Surrogate-model predictions

Compound & Method & Remark & Result \\
\hline
cubic HoTe(100)/tetragonal W2B(001) interface & estimated r2SCAN+rVV10 & - & work per unit area to separate the interface into two free surfaces 2.42 J m-2 \\
Pm-3m PrHg(110) on Pm-3m HoHg(110) & estimated r2SCAN+rVV10 & - & work per unit area to separate the interface into two free surfaces 2.16 J m-2 \\
cubic ZrN(100)/cubic SiC2N4(110) interface & estimated r2SCAN+rVV10 & this method failed a lab check: work of separation & work per unit area to separate the interface into two free surfaces 1.07 J m-2 \\
Pnma Ru2Si(001) on P-3m1 ZrS2(0001) & estimated r2SCAN+rVV10 & this method failed a lab check: work of separation & work per unit area to separate the interface into two free surfaces 1.27 J m-2 \\
tetragonal Zr5Te4(110)/cubic Co2MnSi(110) interface & estimated r2SCAN+rVV10 & - & work per unit area to separate the interface into two free surfaces 1.86 J m-2 \\
orthorhombic OsAs2(101)/tetragonal Ba2ZrO4(001) interface & estimated r2SCAN+rVV10 & - & work per unit area to separate the interface into two free surfaces 0.82 J m-2 \\
cubic NiSi2(111)/rhombohedral RbTbSe2(0001) interface & estimated r2SCAN+rVV10 & this method failed a lab check: work of separation & work per unit area to separate the interface into two free surfaces 0.34 J m-2 \\
rhombohedral Mo3Te4(10-11)/cubic TaC(100) interface & estimated r2SCAN+rVV10 & - & work per unit area to separate the interface into two free surfaces 1 J m-2 \\
orthorhombic Ag3PS4(100)/trigonal Ge2As2Te5(0001) interface & estimated r2SCAN+rVV10 & - & work per unit area to separate the interface into two free surfaces 0.35 J m-2 \\
cubic ScNi2(111)/cubic LuNiSb(110) interface & estimated r2SCAN+rVV10 & this method failed a lab check: work of separation & work per unit area to separate the interface into two free surfaces 2.87 J m-2 \\
cubic LuPd(100)/cubic K2SnCl6(110) interface & estimated r2SCAN+rVV10 & this method failed a lab check: work of separation & work per unit area to separate the interface into two free surfaces 2.48 J m-2 \\
cubic La(100)/cubic LiGa(110) interface & estimated r2SCAN+rVV10 & - & work per unit area to separate the interface into two free surfaces 1.71 J m-2 \\
P-3m1 Pr2O2Se(0001) on F-43m AlAs(111)A & estimated r2SCAN+rVV10 & - & work per unit area to separate the interface into two free surfaces 1.75 J m-2 \\
orthorhombic ZrSi2(021)/cubic MgAu(110) interface & estimated r2SCAN+rVV10 & - & work per unit area to separate the interface into two free surfaces 1.9 J m-2 \\
orthorhombic CaTi2O4(010)/tetragonal TbVO4(110) interface & estimated r2SCAN+rVV10 & this method failed a lab check: work of separation & work per unit area to separate the interface into two free surfaces 1.8 J m-2 \\
hexagonal Cr2AlC(0001)/rhombohedral RbLuSe2(10-14) interface & estimated r2SCAN+rVV10 & this method failed a lab check: work of separation & work per unit area to separate the interface into two free surfaces 1.32 J m-2 \\
monoclinic YTaO4(001)/tetragonal SrCu2O2(100) interface & estimated r2SCAN+rVV10 & - & work per unit area to separate the interface into two free surfaces 1.24 J m-2 \\
Ca(111) on Si3N4(10−10) (β-silicon nitride structure) & estimated r2SCAN+rVV10 & this method failed its lab check & reversible work per unit area to separate the interface into two free surfaces 1.9 J m-2 \\
trigonal Sc2C(0001)/tetragonal MoO2(101) interface & estimated r2SCAN+rVV10 & - & work per unit area to separate the interface into two free surfaces 3.99 J m-2 \\
Li(110) on B-ended MgB2(10−14) (aluminium diboride structure) & estimated r2SCAN+rVV10 & this method has passed no lab check, and failed one on pairs that react & reversible work per unit area to separate the interface into two free surfaces 1.96 J m-2 \\
P63/mmc ScTe(10-10) on F-43m CdS(111)A & estimated r2SCAN+rVV10 & this method failed a lab check: work of separation & work per unit area to separate the interface into two free surfaces 0.67 J m-2 \\
tetragonal MoSi2(110)/cubic YB12(100) interface & estimated r2SCAN+rVV10 & - & work per unit area to separate the interface into two free surfaces 3.17 J m-2 \\
Pnma Ru2Si(001) on Pm-3m LaB6(111) & estimated r2SCAN+rVV10 & - & work per unit area to separate the interface into two free surfaces 2.72 J m-2 \\
trigonal MgI2(0001)/tetragonal Ba2OTe(001) interface & estimated r2SCAN+rVV10 & - & work per unit area to separate the interface into two free surfaces 0.22 J m-2 \\
cubic V3Si(100)/rhombohedral CuGaO2(01-12) interface & estimated r2SCAN+rVV10 & this method failed a lab check: work of separation & work per unit area to separate the interface into two free surfaces 2 J m-2 \\
cubic TiW(100) [bcc (100)]/hexagonal GaN(10-10) interface & estimated r2SCAN+rVV10 & this method failed a lab check: work of separation & work per unit area to separate the interface into two free surfaces 2.89 J m-2 \\
hexagonal Os(0001)/rhombohedral RbLaO2(0001) interface & estimated r2SCAN+rVV10 & this method failed a lab check: work of separation & work per unit area to separate the interface into two free surfaces 0.57 J m-2 \\
P63/mmc Ti(0001) on Fm-3m NaI(110) & estimated r2SCAN+rVV10 & this method failed a lab check: work of separation & work per unit area to separate the interface into two free surfaces 0.82 J m-2 \\
cubic Ta(100)/tetragonal Cu2ZnSiTe4(001) interface & estimated r2SCAN+rVV10 & this method failed a lab check: work of separation & work per unit area to separate the interface into two free surfaces 2.17 J m-2 \\
cubic TbHg(111)/orthorhombic TiB(001) interface & estimated r2SCAN+rVV10 & - & work per unit area to separate the interface into two free surfaces 3.14 J m-2 \\
rhombohedral Bi(01-15)/rhombohedral KTbS2(10-14) interface & estimated r2SCAN+rVV10 & this method failed a lab check: work of separation & work per unit area to separate the interface into two free surfaces 0.33 J m-2 \\
rhombohedral Ti8C5(01-12)/cubic HoTl(100) interface & estimated r2SCAN+rVV10 & - & work per unit area to separate the interface into two free surfaces 2.6 J m-2 \\